A fitted model's guesses for real and hypothetical materials (not simulated directly):

When barium ytterbium sulfide (Ba3YbS4) in Pmmm is calculated with ML-r²SCAN, the estimated energy band gap is 0.00 eV.